{"formula": "Ta8Fe9Sn4W3", "sg": "R-3m", "xc": "ML-DFT (r2SCAN)", "resistivity times mean free path along best axis [×10⁻¹⁶ Ω m²]": 34}
{"formula": "Ca2IrC2", "sg": "P-3m1", "xc": "ML-DFT (r2SCAN)", "resistivity times mean free path along best axis [×10⁻¹⁶ Ω m²]": 12}
{"formula": "Al2Cu3Pt3Au", "sg": "P-3m1", "xc": "ML-DFT (r2SCAN)", "resistivity times mean free path along best axis [×10⁻¹⁶ Ω m²]": 11}
{"formula": "Ca2Ag3AuSn4", "sg": "P-4m2", "xc": "ML-DFT (r2SCAN)", "resistivity times mean free path along best axis [×10⁻¹⁶ Ω m²]": 14}
{"formula": "ScBa2InB", "sg": "P4/mmm", "xc": "ML-DFT (r2SCAN)", "resistivity times mean free path along best axis [×10⁻¹⁶ Ω m²]": 21}
{"formula": "Hf3Al2NiGe2Pd2", "sg": "Amm2", "xc": "ML-DFT (r2SCAN)", "resistivity times mean free path along best axis [×10⁻¹⁶ Ω m²]": 18}
{"formula": "LiIrY4", "sg": "I4/mcm", "xc": "ML-DFT (r2SCAN)", "resistivity times mean free path along best axis [×10⁻¹⁶ Ω m²]": 22}
{"formula": "NbMnB3", "sg": "Cmcm", "xc": "ML-DFT (r2SCAN)", "resistivity times mean free path along best axis [×10⁻¹⁶ Ω m²]": 15}
{"formula": "La2Pt6GeB", "sg": "P-1", "xc": "ML-DFT (r2SCAN)", "resistivity times mean free path along best axis [×10⁻¹⁶ Ω m²]": 19}
{"formula": "Sc5TiMoRhW2", "sg": "Cm", "xc": "ML-DFT (r2SCAN)", "resistivity times mean free path along best axis [×10⁻¹⁶ Ω m²]": 13}
{"formula": "RhIr2Al3Ga3", "sg": "P-62m", "xc": "ML-DFT (r2SCAN)", "resistivity times mean free path along best axis [×10⁻¹⁶ Ω m²]": 12}
{"formula": "CaTbMn2O5", "sg": "P4/nmm", "xc": "ML-r2SCAN+U", "resistivity times mean free path along best axis [×10⁻¹⁶ Ω m²]": 39}
{"formula": "Ca2In5Ti3", "sg": "R3m", "xc": "ML-DFT (r2SCAN)", "resistivity times mean free path along best axis [×10⁻¹⁶ Ω m²]": 27}
{"formula": "Hf11Zr2W3C15", "sg": "Pmma", "xc": "ML-DFT (r2SCAN)", "resistivity times mean free path along best axis [×10⁻¹⁶ Ω m²]": 20}
{"formula": "Au7Bi2Sn2", "sg": "P-1", "xc": "ML-DFT (r2SCAN)", "resistivity times mean free path along best axis [×10⁻¹⁶ Ω m²]": 15}
{"formula": "NbCo2Si9Pd9Pt4", "sg": "Amm2", "xc": "ML-DFT (r2SCAN)", "resistivity times mean free path along best axis [×10⁻¹⁶ Ω m²]": 21}
{"formula": "Ti8AsPd6S5", "sg": "Pnma", "xc": "ML-DFT (r2SCAN)", "resistivity times mean free path along best axis [×10⁻¹⁶ Ω m²]": 21}
{"formula": "ScFe2Ge2", "sg": "P-3m1", "xc": "ML-DFT (r2SCAN)", "resistivity times mean free path along best axis [×10⁻¹⁶ Ω m²]": 18}
{"formula": "Mo3Cr3Ge2", "sg": "Pmm2", "xc": "ML-DFT (r2SCAN)", "resistivity times mean free path along best axis [×10⁻¹⁶ Ω m²]": 11}
{"formula": "LaMg2Au2Si2", "sg": "R-3m", "xc": "ML-DFT (r2SCAN)", "resistivity times mean free path along best axis [×10⁻¹⁶ Ω m²]": 19}
{"formula": "Ca2RuGa2", "sg": "C2/m", "xc": "ML-DFT (r2SCAN)", "resistivity times mean free path along best axis [×10⁻¹⁶ Ω m²]": 15}
{"formula": "La2ZnIn3", "sg": "Pmm2", "xc": "ML-DFT (r2SCAN)", "resistivity times mean free path along best axis [×10⁻¹⁶ Ω m²]": 14}
{"formula": "BeRu2Sb", "sg": "P4/mmm", "xc": "ML-DFT (r2SCAN)", "resistivity times mean free path along best axis [×10⁻¹⁶ Ω m²]": 11}
{"formula": "Be2CoGa8", "sg": "P4/mmm", "xc": "ML-DFT (r2SCAN)", "resistivity times mean free path along best axis [×10⁻¹⁶ Ω m²]": 10}
{"formula": "Y2Ni12P7", "sg": "P-6", "xc": "ML-DFT (r2SCAN)", "resistivity times mean free path along best axis [×10⁻¹⁶ Ω m²]": 15}
{"formula": "Mn2Ag2BiZn2", "sg": "C2/m", "xc": "ML-DFT (r2SCAN)", "resistivity times mean free path along best axis [×10⁻¹⁶ Ω m²]": 17}
{"formula": "Sc4Ir2In5", "sg": "P2/m", "xc": "ML-DFT (r2SCAN)", "resistivity times mean free path along best axis [×10⁻¹⁶ Ω m²]": 11}
{"formula": "SrIn2As2", "sg": "P63/mmc", "xc": "ML-r2SCAN+rVV10", "resistivity times mean free path along best axis [×10⁻¹⁶ Ω m²]": 334}
{"formula": "LuMn2P", "sg": "P63/mmc", "xc": "ML-DFT (r2SCAN)", "resistivity times mean free path along best axis [×10⁻¹⁶ Ω m²]": 25}
{"formula": "Ho2Cr12P7", "sg": "P-6", "xc": "ML-DFT (r2SCAN)", "resistivity times mean free path along best axis [×10⁻¹⁶ Ω m²]": 30}
{"formula": "Nb8Sn2Se", "sg": "Immm", "xc": "ML-DFT (r2SCAN)", "resistivity times mean free path along best axis [×10⁻¹⁶ Ω m²]": 16}
{"formula": "Hf3Zr4Ti2Pt9Rh18", "sg": "P4/mmm", "xc": "ML-DFT (r2SCAN)", "resistivity times mean free path along best axis [×10⁻¹⁶ Ω m²]": 13}